Estimates, from a fitted model

# ML-estimated elastic stiffness constant C33 [GPa]; ML-estimated linear thermal expansion coefficient [10⁻⁶/K]; ML-estimated formation enthalpy [eV/atom]; ML-estimated heat conductivity [W/(m K)]
F2 (P63/mmc) = 11 43.2 -0.22 2.47
Bi10S9Se6 = 47 14.9 -0.31 1.01
GeSTe = 36 13.5 -0.26 2.15
BCa = 100 13.0 -0.32 24.2
BaF5HS = 55 27.5 -2.56 1.10
ErPdTi = 140 12.2 -0.60 11.5
Cd3I8Zn = 23 23.4 -0.71 0.64
Mg0.044Hf0.044Al0.912N0.95Cl0.05 (P63mc) = 320 4.4 -1.62 11.2